## In2O3 on top of 1L MoTe2
ML-r²SCAN with hybrid band edges results
remark: a learned potential made the glass; this method failed a lab check
CBO (insulator − the semiconductor): -1.29 eV